ML-DFT-r2SCAN predicts that TiAu₂ZnGa (I-4m2, tetragonal) has an absorptive part of the interband relative permittivity at 5 eV of 9.
ML-DFT-r2SCAN gives Mg₄Se₃Au (R-3m, rhombohedral) a density of states at the Fermi level of 0.18 per eV per atom.
ML-DFT-r2SCAN predicts that Y₅Co₂Au (I4/mcm, tetragonal) has a density of states at the Fermi level of 0.8 per eV per atom.
ML-r2SCAN+rVV10 gives gallium bismide (GaBi) (P2₁/m, monoclinic) a free-carrier plasma energy without interband screening of 8.8 eV.
ML-DFT-r2SCAN predicts that LuBiS₃ (R3c, rhombohedral) has an α_e of 22 Å³ per formula unit.
ML-r2SCAN shifted to the HSE06 gap with spin–orbit coupling gives PbZnI₄ (P2/m, monoclinic) a direct absorption onset at α = 1 μm⁻¹ of 2.8 eV.
ML-DFT-r2SCAN gives SrNi₂Al₉ (P6/mmm, hexagonal) a lightness in the CIE L*a*b* color space of 85.
ML-DFT-r2SCAN gives Y6IrPdAg2 (R3) a universal anisotropic index of 0.24.